Estimated by a model fitted to DFT

compound	functional	remark	interfacial work of separation [J/m^2]
rhombohedral RbLuSe2(0001)/cubic Rb2SnCl6(111)	estimated r²SCAN+rVV10	-	0.25
hexagonal Ru(10-11)/tetragonal CdAs2(100)	estimated r²SCAN+rVV10	this method failed a lab check: work of separation	2.52